- Cr(110)/TiO2-ended BaTiO3(001) stack: ML-r2SCAN+rVV10 (remark: this method failed a lab check) interfacial cleavage energy 2.3 J/m^2
- Ba2CoRuO6 (space group P63/mmc), vacancy-mediated O self-diffusion, ion charge: -2, path: the easiest: ML-r2SCAN on a learned potential's paths migration barrier Em 1.1 eV
- Hf0.45Si0.27Ti0.16Zr0.12O2 glass: ML-r2SCAN with HSE06's shift (remark: a learned potential made the glass; this method failed a lab check) predicted optical band gap (Tauc) 4.4 eV
- Ni2Si on ZnO(000-1): ML-DFT (r2SCAN) interfacial energy γ 0.5 J/m^2
- SrCa5N2F3(0001) (space group R-3m): ML-DFT (r2SCAN) work function φ 3.3 eV
- TeO2-GeO2-TiO2-Nb2O5 glass (31.7 mol% GeO2, 15.9 mol% TiO2 and 5.8 mol% Nb2O5, balance TeO2): ML-r2SCAN with HSE06's shift (remark: a learned potential made the glass; this method failed a lab check) predicted optical band gap (Tauc) 3.8 eV
- a-Si0.8Lu0.2O1.9/InAs insulator-semiconductor interface: ML-r2SCAN with hybrid band edges (remark: a learned potential made the glass; this method failed a lab check) electron injection barrier 4.7 eV
- NiSnBr6 (space group P-31m): ML-r2SCAN+U+rVV10 E_form -0.7 eV atom⁻¹
- CuZn2GaS4 (space group I-42m), substitutional Sn impurity at the Ga site (SnGa), defect formation energy minimized over growth conditions: ML-r2SCAN with HSE06 band edges (remark: further charges may be stable) defect formation energy E^f for a mid-gap Fermi level 0.9 eV
- C6H4B2Br6N2Se (space group C2/c): ML-r2SCAN+rVV10 conduction-band effective mass 5 m_0
- Mg2H3F (space group P321): ML-hybrid DFT (HSE06) high-frequency dielectric constant ε∞ 3.0
- Mg10ZrVBi4Au4 (space group Imm2): ML-DFT (r2SCAN) bulk modulus B 61 GPa